Machine-learning estimates, not calculations

Within ML-HSE06, a complex of Au at a substitutional site and Au at a substitutional site (Au_Si–Au_Si) in Si is found to have an association energy for Au_Si′ + Au_Si^× → (Au_Si-Au_Si)′ (positive means attraction) of 1.57 eV.

Cl on N's site next to Mo on Al's site in wurtzite AlN (P63mc) was studied in surrogate HSE06, where its association energy for Cl_N^•• + Mo_Al^•• → (Cl_N-Mo_Al)^•••• (positive means attraction) equals -1.77 eV.